Crystal & Space group & Case & Functional & Remark & (0/-1) acceptor level above the valence band [eV] \\
\hline
Al2SnO5 & P2/m & Sb on Sn's site & ML-r2SCAN with HSE06 band edges & further charges may be stable & 4.08 \\
ordered In₀.₂Al₀.₈Sb & Imm2 & Pb_In defect & ML-HSE06 & further charges may be stable & 0.56 \\
ordered Cd₀.₅Mg₀.₅S & P4̄m2 & S_Mg defect & ML-r2SCAN with HSE06 band edges & further charges may be stable & 2.12 \\
KBaScMoO₆ & P4/nmm & Li_Mo defect & ML-r2SCAN with HSE06 band edges & further charges may be stable & 1.08 \\
lutetium niobate & I4₁/a & Hᵢ defect & ML-DD-RSH-CAM & further charges may be stable & 5.26 \\
Ba₃(BO₃)P & P6₃/mmc & Be_B defect & ML-r2SCAN with HSE06 band edges & further charges may be stable & 0.08 \\
Cs₃VSe₃S & R3m & Seᵢ defect & ML-HSE06 & further charges may be stable & 2.06 \\
Ca₉As₂S₆ & Pnma & Vac_S defect & ML-r2SCAN+rVV10 with HSE06 band edges & further charges may be stable & 1.78 \\